# Output of a DFT surrogate for materials that may not exist

ML-r2SCAN meta-GGA run on Al2 Ca2 Si1 (space group Fdd2, no. 43), point defect V_{Ca}^0, at the Ca-rich extreme finished: defect formation enthalpy ΔH_f = 2.15 eV
ML-r2SCAN+rVV10 run on Sn7As2F20 (space group P-3) finished: heat of formation = -2.41 eV atom⁻¹
ML-r2SCAN+rVV10 run on Zn2AlSb(OH)12 (space group P-3) finished: heat of formation = -1.42 eV atom⁻¹
ML-r2SCAN+U run on Cu1 Mn1 O6 W1 (space group P-1, no. 2) finished: bulk modulus B_0 = 151 GPa
ML-r2SCAN meta-GGA run on amorphous Ta0.88La0.12O1.61N0.51 (remark: a learned potential made the glass) finished: total dielectric constant (electronic + ionic) = 23.0
ML-r2SCAN+rVV10 run on tetragonal TiGa3(001) on top of cubic SrSe(100) (remark: this method failed a lab check) finished: ideal work of separation (W_sep) = 0.82 J/m²
ML-r2SCAN meta-GGA run on Ca3 N1 Ni1 (space group Cmcm, no. 63), point defect V_{N}^0, at the N-rich extreme finished: defect formation enthalpy ΔH_f = 2.27 eV
ML-r2SCAN with HSE06 band edges run on Zr2Ni/Ge(111) metal-semiconductor junction (remark: this method failed a lab check) finished: n-type barrier height = 0.48 eV
ML-r2SCAN+rVV10 run on amorphous Bi2O3-ZnO (molar ratio 66.7:33.3) (remark: a learned potential made the glass) finished: volumetric mass density = 8.03 g cm⁻³
ML-r2SCAN meta-GGA run on Ge1 La3 Te2 (space group Immm, no. 71), (011) surface finished: specific surface energy = 0.78 J/m²
ML-r2SCAN meta-GGA run on Ru1 S2 (space group Pmmm, no. 47), (201) surface, from the bulk band edges finished: VBM depth below vacuum = 5.46 eV
ML-r2SCAN meta-GGA run on La1 O6 Rh3 (space group P21/c, no. 14) finished: optical dielectric constant = 9.1